# Neural-network predictions for possibly hypothetical materials (not first-principles results)

Hf2VIn (space group P4/mmm) by ML-r2SCAN => bulk modulus 108 GPa